Surrogate-model predictions

surrogate r2SCAN+rVV10 gives P6/mmm YB2(10-11) on R-3m YOF(01-12) (remark: this method failed a lab check: work of separation) a work of separation of 1.17 J/m².